Estimates, from a fitted model

For each compound: ML-estimated high-frequency dielectric constant; ML-estimated atomic volume Ω [Å³]; ML-estimated band gap [eV]; ML-estimated Debye temperature [K]
Y₀.₀₃₂Al₀.₆₀₈La₀.₁₃Ga₀.₂₃N: 4.92 11.91 4.09 632
Ga₈Ca₆Ba₅Br₆O₂₀: 3.39 17.60 4.49 323
Sc₀.₆Y₁.₄O₃: 3.65 13.99 5.70 530
Hf₀.₉Y₀.₁O₁.₉: 4.39 11.62 5.79 456
Cd0.97Zn0.03O: 5.3 12.93 2.51 342
Eu0.9Hg0.1Te (space group Fm-3m): 7.4 35.0 1.77 175
TmGa2P3: 10.4 20.8 1.35 338
PtMnLa₂O₆: 5.5 12.71 1.35 339